A machine-learned model estimated all of the following values to approximate the stated functional; they are not calculations or measurements. Some random noise has been added.

The neutral-pair binding energy obtained with estimated HSE06 for the nearest-neighbour configuration of Ba on the Ge sublattice and a vacancy in Ge (Fd-3m) is about 2.6 eV.
For a defect pair in SiGe (F-43m) with Pd occupying one Ge site next to an interstitial vanadium atom, we find the estimated HSE06 pair stabilization energy (energy saved by combining two neutral defects into a neutral complex) to be about 2.17 eV.
The binding energy of the added interstitial for the defect in germanium made by adding the Cu_i defect to the vacancy-centred Se3V cluster (remark: all defects neutral), according to estimated HSE06, is 2.3 eV.
In the case of a single vacancy as a nearest neighbour of an interstitial Na atom in silicon, the neutral-state binding energy from estimated HSE06 is about 2.0 eV.
With exchange and correlation described by estimated HSE06, the defect-pair binding energy (all species neutral, positive for attraction) for Co on the Ge sublattice directly beside a single P atom replacing Ge in SiGe, ordered as zinc blende (the real alloy is random) is 1.4 eV.
For the complex formed when a single C interstitial joins a monovacancy with three Zn substituted in its first shell in silicon (remark: all defects neutral), the estimated HSE06 incremental interstitial binding energy is 3.40 eV.
Estimated HSE06 puts the interstitial trapping energy for a vacant site bordered by one Bi in substitutional positions in silicon after capturing an interstitial Cl atom (remark: all defects neutral) at 3.3 eV.
For SiGe, ordered as zinc blende (the real alloy is random) containing one W atom in an interstitial position and the Cu_Si substitutional defect as nearest neighbours, the binding energy (drop in energy from two distant neutral defects to one neutral pair) at the estimated HSE06 level of theory is about 2.0 eV.
The estimated HSE06 number for the neutral-interstitial binding energy of silicon containing the N_i defect attached to a monovacancy with two Sb substituted in its first shell is 2.34 eV.
The estimated HSE06 result for the association energy (energy released on pairing, with all species neutral) of the 1NN complex of Ni occupying one Si site with Nb at an interstitial site in SiGe, ordered as zinc blende (the real alloy is random) is 2.15 eV.
